Approximate values: calculated results with some random noise added.

If approximate r2SCAN is used for Si-doped Cu at 800 K, the resulting GB segregation energy at the energetically preferred site is -0.35 eV.
For the pairing energy (> 0 is attractive) for (In_Hf–V_O)′ formed from In_Hf′ + V_O^{×} of the V_O–In_Hf complex in baddeleyite-type HfO2, approximate PBE0 yields 1.9 eV.
Within approximate r2SCAN+rVV10 with HSE06 band edges, the conduction band lineup (BiOCl measured from MoSTe) for the BiOCl/MoSTe vdW heterojunction (remark: unreliable, as it has next to no gap) comes to -1.67 eV.
Turning to the Sn_Si–S_O complex in α-quartz SiO2, the approximate r2SCAN metastable (+2/+1) charge transition level above the VBM amounts to 0.0 eV.
